Crystal	Symmetry	Case	Theory	Remark	Result
K3Na4Sb3Mo3S4O32	P1	temperature: 300	ML-r2SCAN meta-GGA	-	isotope-pure κ$_{ph}$ at T = 300 K, averaged over directions (BTE, r2SCAN) 0.67 W/(m K)
Sr$_3$Cd$_2$As$_4$	C2/m, #12	-	ML-r2SCAN+rVV10	-	ΔH$_f$ -0.99 eV/atom
interface of CdSe with Ga$_{0.75}$Al$_{0.25}$As on GaAs(001)	-	-	ML-HSE06 + SOC	this method failed a lab check	conduction-band offset (Al$_{0.25}$Ga$_{0.75}$As minus CdSe) 0.84 eV
CsY$_3$Ru$_8$Ti$_4$Si$_2$As$_2$	P4/mmm, #123	-	ML-r2SCAN meta-GGA	-	shear elastic modulus 47.8 GPa
Nb$_2$W	Fmmm, #69	(010) face	ML-r2SCAN meta-GGA	-	H adsorption energy (r2SCAN) -1.08 eV
LaReO$_4$(TiO$_3$)	Pca2$_1$, #29	-	ML-HSE06 hybrid DFT	-	estimated energy band gap 3.96 eV
BaCuAg$_5$F$_{11}$	I$\bar{4}$, #82	-	ML-r2SCAN meta-GGA	-	estimated energy band gap 0.00 eV
Ni2In2SeS4	I-4	at 300 K	ML-r2SCAN+rVV10	-	phonon thermal conductivity of the isotopically pure crystal 6.1 W/(m K)
interface of AlSb$_{0.9375}$As$_{0.0625}$ with Ga$_{0.125}$Al$_{0.875}$As on InAs(001)	-	-	ML-HSE06 + SOC	this method failed a lab check	conduction-band offset (Al$_{0.875}$Ga$_{0.125}$As minus AlAs$_{0.0625}$Sb$_{0.9375}$) -0.58 eV
Bi	R-3m	dilute Cr solute	ML-r2SCAN+rVV10	-	heat of solution with respect to the pure elemental solute 1.63 eV
Ta$_2$MoB$_2$	P4/mbm, #127	-	ML-r2SCAN meta-GGA	-	bare plasma frequency ω$_{pl}$ 3.37 eV
SrAuCd	P2$_1$/c, #14	(010) face	ML-r2SCAN meta-GGA	-	E$_{vac}$ − E$_F$ 3.12 eV